{"formula": "CdInAlSe4", "sg": "I-4, #82", "xc": "ML-r2SCAN+rVV10", "highest phonon frequency [cm-1]": 382}
{"formula": "Nd3Mg4Sc5Ni18", "sg": "Immm, #71", "xc": "ML-r²SCAN", "reflectance (450 nm) [%]": 53.9}